* ZrCr2 contact on AlGaN2 (0001): ML-r2SCAN interfacial energy -0.48 J/m²
* C2/m As2Te3(201) on I-42d MgGeP2(110): ML-r2SCAN+rVV10 with HSE06 band edges hole barrier from As2Te3 into MgGeP2 0.44 eV
* CdFe2V3O11 (R-3m, no. 166): ML-r2SCAN+U effective mass of electrons 8.2 m₀
* SiO2-ZrO2-B2O3 glass (27.9 mol% ZrO2 and 11.7 mol% B2O3, balance SiO2): ML-r2SCAN+rVV10 (remark: a learned potential made the glass) ρ 2.90 g/cm3
* (112)-oriented MnPt2 surface (Immm, no. 71): ML-RPBE E_ads(O) from RPBE 0.64 eV
* amorphous SiO2/HfO2 with an oxide layer of 50% Lu and 50% Pa: ML-r2SCAN (remark: a learned potential made the glass; this method failed a lab check; the HfO2 is largely crystalline) Vt shift -0.093 V
* film of CuPd (110) on TiSi (210): ML-r2SCAN+rVV10 (remark: this method failed a lab check) W_sep 3.58 J/m²
* amorphous Te16Ge3Se81: ML-r2SCAN+rVV10 (remark: a learned potential made the glass) ΔE_form 0.07 eV/atom
* CuCdO2 (Cmme, no. 67): ML-r2SCAN+U (remark: without LO-TO splitting) highest optical phonon frequency at Γ 559 cm^-1
* Na3ScF6 (P21/c), O on F's site, in the growth that favours it most: ML-r2SCAN with HSE06 band edges (remark: further charges may be stable) defect formation energy at mid-gap 1.42 eV
* Sc2Rh (P-3m1), (11-20) surface: ML-r2SCAN work function φ 3.47 eV
* SrSnS3 (C2221, no. 20), sulfur vacancy defect, defect formation energy minimized over growth conditions: ML-r2SCAN with HSE06 band edges (remark: further charges may be stable) defect formation energy at mid-gap 0.85 eV
* Al0.6875Ga0.3125N/Mg0.1875Zn0.8125O on GaN(0001): ML-HSE06 + spin-orbit coupling (remark: this method failed a lab check) hole barrier from Al0.6875Ga0.3125N into Mg0.1875Zn0.8125O -0.32 eV
* film of hexagonal Ta4AlC3 (0001) on cubic InAs (100): ML-r2SCAN+rVV10 with HSE06 band edges (remark: this method failed a lab check) barrier height ΦBn -0.10 eV
* K2Ca6Si4O15 (P2/c, no. 13), fluorine replacing oxygen, defect formation energy minimized over growth conditions: ML-r2SCAN with HSE06 band edges (remark: further charges may be stable) defect formation energy at mid-gap 0.04 eV
* β-Ga0.5Al1.5O3/β-AlGaO3 heterostructure (substrate: β-Al0.5Ga1.5O3(001)): an ML model of a dielectric-dependent hybrid + spin-orbit coupling (remark: this method failed a lab check) electron barrier from β-Al1.5Ga0.5O3 into β-AlGaO3 -0.39 eV
* film of hexagonal MnSb (10-10) on cubic CaSe (100): ML-r2SCAN+rVV10 with HSE06 band edges (remark: this method failed a lab check) barrier height ΦBn 1.77 eV
* Al0.625Ga0.375P0.375Sb0.625/Al0.5Ga0.5As0.375Sb0.625 on InP(001): ML-HSE06 + spin-orbit coupling (remark: this method failed a lab check) hole barrier from Al0.625Ga0.375P0.375Sb0.625 into Al0.5Ga0.5As0.375Sb0.625 -0.18 eV
* zinc gallium telluride (I-4, no. 82): ML-r2SCANh enthalpy of formation -0.51 eV/atom
* ScZn contact on ZnO (000-1): ML-r2SCAN with HSE06 band edges (remark: this method failed a lab check) barrier height ΦBn -0.05 eV
* LaScO3/PbTiO3 on SrSnO3(001): an ML model of a dielectric-dependent hybrid + spin-orbit coupling (remark: this method failed a lab check) hole barrier from LaScO3 into PbTiO3 -1.11 eV
* (110)-oriented zinc diselenide surface (Pa-3, no. 205): ML-r2SCAN surface energy per unit area 0.35 J/m²
* RbNaCoMnSe3 (Cm, no. 8), 300 K: ML-r2SCAN+rVV10 isotopically pure κph 0.87 W/m·K
* (911)-oriented Y3MnRuCu4Si6 surface (Cccm, no. 66): ML-r2SCAN CO adsorption energy (r2SCAN) -1.79 eV
* SrIn4Se7 (Pmn21, no. 31): ML-r2SCAN+rVV10 enthalpy of formation -0.91 eV/atom
* NbIr on InAlAs2(110): ML-r2SCAN interfacial energy 0.95 J/m²
* amorphous SiO2–HfO2 dielectric stack incorporating a layer of In–Tl–O with cation fractions of 75% In and 25% Tl: ML-r2SCAN (remark: a learned potential made the glass; this method failed a lab check; the HfO2 is largely crystalline) Vt shift -0.507 V
* (010)-oriented Ca3GeF2 surface (C2/m, no. 12): an ML model of the study of adsorption in HSE06+D4 (starting from r2SCAN+rVV10's structures) adsorption energy E_ads of CO calculated using HSE06 with the D4 dispersion correction -0.96 eV
* half-Heusler NdPdBi (110) on a fcc Ni (100) substrate: ML-r2SCAN+rVV10 (remark: this method failed a lab check) W_sep 2.82 J/m²
* amorphous B37Cu33Al19P11: ML-r2SCAN (remark: a learned potential made the glass; the modulus is about 15% above a fully relaxed glass's) Young modulus 129 GPa
* (10-10)-oriented Re2IrB6 surface (P-62m, no. 189): ML-RPBE E_ads(H) from RPBE -0.82 eV
* Fm-3m Xe(100) on Pm-3m BaSnO3(100), fit 2: ML-r2SCAN+rVV10 with HSE06 band edges hole barrier from Xe into BaSnO3 -1.36 eV